1. amorphous Hf28N26Si25Ti21 oxynitride with 46% N: ML-r2SCAN (remark: a learned potential made the glass) DC dielectric constant 19.0
2. Cs6US6 in R-3: ML-r2SCAN+rVV10 K_0 20.6 GPa